| compound | space group | theory | ρλ product along the best axis [×10⁻¹⁶ Ω m²] |
|---|---|---|---|
| La₃Ni₂Co₇ | R3̄m, #166 | ML-r²SCAN | 27 |